Estimated by a model fitted to DFT

tetragonal MoO2(101)/orthorhombic Ca2SiO4(010); estimated r²SCAN+rVV10 (remark: this method failed a lab check: work of separation); work of separation 1.71 J m-2
hexagonal Tc(0001)/cubic CdF2(111); estimated r²SCAN+rVV10 (remark: this method failed a lab check: work of separation); work of separation 1.15 J m-2
Sb(0001)/YF3(111); estimated r²SCAN+rVV10 (remark: this method failed a lab check: a work of adhesion's change between two substrates); work of separation 0.28 J m-2
cubic Cu3Au(111)/cubic CoSi(110); estimated r²SCAN+rVV10; work of separation 2.79 J m-2